Estimates, from a fitted model

ML-estimated rigidity [gigapascals]
Ti2InC0.8N0.2, 97
LaHoCo, 14.3
Ge0.42Sn0.58O2, 112
EuMg2Be3Sb4, 29.5
TmHo, 27.8
AlB2Mo2, 157
Cs0.92K0.08CdF3, 26.9
Zr3Si0.7Ge0.3C2, 119
Mg2Si0.49Sn0.1Ir0.4Bi0.01, 45.6
Fe0.32Co0.68, 75
Mn11Pt2, 76
Ag3As, 23.0
Y0.98Sr0.02CrO3, 107
Nb0.75Ta0.25Pd2, 80
HgCo, 34.5
Na4S0.75Mo0.25O5, 23.4
Sr0.95Ca0.05 (P6_3/mmc, No. 194), 5.6
Cu2Ga0.02Ge0.98Se3, 22.8
Nd2SrIn2O7, 67
Al4Te3As4P2, 24.9
Fm-3m Ca0.8Y0.2F2.3, 41.6
FeRhCu (Fm-3m, No. 225), 64
Ti2AlC0.4N0.6, 122
LuAsS4, 18.8